Rough figures, taken from calculations and perturbed at random

1. zinc-blende GaAs, missing Ga atom beside Te replacing an As atom: approximate HSE06 (remark: v_Ga can rearrange into a lower defect) binding energy (positive if they attract) (Te_As(+1) + v_Ga(-3) → Te_As–v_Ga(-2)) 1.14 eV
2. polar orthorhombic HfO2, nearest-neighbor pair of Ta replacing a Hf atom and Mg replacing a Hf atom: approximate HSE06 energy lowering upon pairing, Mg_Hf(-2) + Ta_Hf(0) → Mg_Hf–Ta_Hf(-2) 0.22 eV
3. 4H-SiC in P63mc, complex of Al at a Si site and Si substituting for C: approximate HSE06 energy lowering upon pairing, Al_Si(-1) + Si_C(0) → Al_Si–Si_C(-1) -1 eV
4. wurtzite GaN, complex of a Be atom occupying a Ga site and a Be_i interstitial: approximate HSE06 energy released by the reaction Be_Ga(-1) + Be_i(+2) → Be_Ga–Be_i(+1) 1.87 eV